A machine-learned model estimated all of the following values to approximate the stated functional; they are not calculations or measurements. Some random noise has been added.

Surrogate r²SCAN+rVV10 predicts the relaxed work of separation (impurity left on the energetically preferred surface) for the Al(001)/polar orthorhombic hafnia-type ZrO2(100) boundary decorated with nitrogen at 1.08 monolayer coverage (remark: this method failed a lab check: a work of adhesion's change between two substrates) to be 2.1 J m-2.
The surrogate r²SCAN prediction for the relaxed film-substrate work of separation of an overlayer of W(110) on tetragonal zirconia-type ZrO2(101) with 7.3 hydrogen atoms per square nanometre at the buried interface (remark: not checked against measurements) is 0.9 J m-2.
We consider Al(111) on TaSi2(11-21) with 8.7 atoms of chlorine per square nanometre between them (remark: this method has passed no lab check, and failed one on pairs that react), for which the surrogate r²SCAN+rVV10 relaxed adhesion energy (work per area to split the interface, minimized over which surface keeps the impurity) is 0.7 J m-2.
Result for Mg(0001) in contact with MoB2(10-14) across an interface containing oxygen impurities at 1.2e15 cm⁻² (remark: not checked against measurements), surrogate r²SCAN level, work of separation (relaxed separated slabs minus the joined interface, per unit area, with the impurity on its preferred side): 0.6 J m-2.
The interfacial work of separation (both surfaces relaxed, impurity retained by the one that binds it more strongly) obtained with surrogate r²SCAN+rVV10 for Ag(111) in contact with Ta-terminated tungsten carbide-type TaN(10-11) across an interface containing 9.8e14 atoms/cm² of titanium (remark: this method has passed no lab check, and failed one on pairs that react) is about 3.3 J m-2.
[surrogate r²SCAN+rVV10] The separation energy per unit area (after relaxation, impurity kept on the side that minimizes the energy) for a film of TiAl(101) on LiCl(110) with 10.0 atoms/nm² of nitrogen at the interface (remark: this method failed a lab check: a work of adhesion's change between two substrates) is 0.72 J m-2.
For the Ag(001)/PtCoO2(01-12) interface with a sheet density of 7.0e14 carbon atoms per cm² (remark: not checked against measurements), the interfacial work of separation (both surfaces relaxed, impurity retained by the one that binds it more strongly) expected from surrogate r²SCAN is 0.3 J m-2.
The surrogate r²SCAN+rVV10 value of the relaxed interfacial work of separation for the Ta(110)/Ti5Si3(10-10) boundary decorated with sulfur at an areal density of 10.6 nm^-2 (remark: this method has passed no lab check, and failed one on pairs that react) is 1.8 J m-2.
Modelling the interface between Ni(111) and SnO2(100) containing 9.9e14 atoms/cm² of phosphorus (remark: this method failed a lab check: a work of adhesion's change between two substrates) with surrogate r²SCAN+rVV10, one finds that the relaxed adhesion energy (work per area to split the interface, minimized over which surface keeps the impurity) is 1.25 J m-2.
The short answer is that the surrogate r²SCAN+rVV10 relaxed work of separation (cost per unit area of detaching the film, with the impurity on the more favourable face) for an interface holding 2.3 atoms/nm² of aluminum between Ta(110) and Ti2N(111) (remark: this method has passed no lab check, and failed one on pairs that react) is 3.4 J m-2.
The value we adopt for the surrogate r²SCAN relaxed adhesion energy (work per area to split the interface, minimized over which surface keeps the impurity) of Pb(001) on LiNbO3(11-20) with hydrogen at a coverage of 1 ML trapped beneath the film (remark: not checked against measurements) is 0.05 J m-2.
The value we adopt for the surrogate r²SCAN impurity-modified work of separation of CeO2(111) coated with Ir(111), with an amount of oxygen equivalent to 1/3 ML at the boundary (remark: not checked against measurements) is about 0.63 J m-2.
For the impurity-modified work of separation of the Nb(110)/NaCl(110) stack with hydrogen at 5.3 atoms per nm² between the layers (remark: this method failed a lab check: a work of adhesion's change between two substrates), surrogate r²SCAN+rVV10 yields 0.7 J m-2.
Going by surrogate r²SCAN, the relaxed separation work for an interface holding 4.4e14 fluorine atoms per square centimetre between Bi(0001) and MoO2(-101) (remark: not checked against measurements) should be 0.0 J m-2.
Turning to Ta(110) on MgO(110) with sulfur at a dose of 1.3e15 cm^-2 trapped beneath the film (remark: not checked against measurements), the surrogate r²SCAN work of separation (relaxed, with the impurity staying on whichever surface gives the lower energy) amounts to 0.6 J m-2.
The entry for the Ta(110)/Al-terminated Ti2AlN(0001) stack with 2.6e14 boron atoms per square centimetre between the layers (remark: not checked against measurements) records the surrogate r²SCAN film-substrate work of separation (including relaxation, with the impurity remaining on the surface where it is more stable) as 4.0 J m-2.
